* Cu2ZnHfS4 (I-42m), neutral Hf vacancy, Hf-rich: ML-r²SCAN+rVV10 change in net magnetic moment 1.70 μB
* MgGeN2 (Pna21), neutral Mg vacancy, Mg-rich: ML-DFT (r2SCAN) change in net magnetic moment 2.14 μB
* rhombohedral NbV3Na4O12 (R3, #146), neutral oxygen vacancy defect, O-rich limit: ML-DFT (r2SCAN) change in net magnetic moment 1.57 μB
* orthorhombic Cu3Ge (Pmmn, #59), neutral copper vacancy defect, Cu-rich limit: ML-DFT (r2SCAN) change in net magnetic moment 0.00 μB